the Zr2Sn3S (0 1 0) surface [Cmcm, no. 63] was studied in ML-DFT-r2SCAN, where its surface energy γ equals 0.6 J/m2. Interstitial C in C20H18O8 [P-1] (in the growth that favours it most) was studied in ML-r2SCAN with HSE06 band edges (remark: further charges may be stable), where its formation energy for EF in the middle of the band gap equals 2.6 eV. Hg2AgCd2V3O12 [I4_1/acd, no. 142] (temperature: 300) was studied in ML-DFT-r2SCAN, where its direction-averaged phonon thermal conductivity of the isotopically pure crystal at room temperature from the Boltzmann transport equation with r2SCAN equals 1.0 W/m·K. Within ML-DFT-r2SCAN, BiSbAs8O24 [C2/c, no. 15] is found to have an electron effective mass m* of 0.5 m_0. Ag–Sb–Te–Se glass (19 at.% Ag, 12 at.% Sb, 43 at.% Te and 26 at.% Se) was studied in ML-r2SCAN+rVV10 (remark: a learned potential made the glass), where its E_form equals 0.0 eV per atom. V3Rh/6H-SiC(000-1) was studied in ML-DFT-r2SCAN, where its specific interfacial energy equals 1.8 J/m2. amorphous Ge20As12S58Se10 was studied in ML-r2SCAN+D3 (remark: a learned potential made the glass), where its predicted band gap Eg excluding band-tail states equals 2.3 eV. non-crystalline Ga–Ir–Ge (72 at.% Ga, 22 at.% Ir and 6 at.% Ge) was studied in ML-r2SCAN with HSE06's shift (remark: a learned potential made the glass; this method failed a lab check), where its predicted Tauc gap equals 1.9 eV.